Estimated by a model fitted to DFT

CsCl-type NdZn(110) covered by orthorhombic PtGe(001) by ML-r2SCAN+rVV10 → ideal work of separation (W_sep) 2.53 J m-2
Fm-3m TiN(100) on Pm-3m SrMg(111) by ML-r2SCAN+rVV10 → ideal work of separation (W_sep) 1.27 J m-2
cubic NbN(100) covered by B20 PdGa(100) by ML-r2SCAN+rVV10 → ideal work of separation (W_sep) 1.69 J m-2
hexagonal Hf(10-10) covered by MAX-phase Zr2InN(0001) by ML-r2SCAN+rVV10 → ideal work of separation (W_sep) 3.59 J m-2